crystal, symmetry, case, method, remark, (1+/0) thermodynamic transition level above the valence band edge [eV]
YNb3CuAs3O5, R3, O vacancy, ML-DFT-HSE06, further charges may be stable, 0.57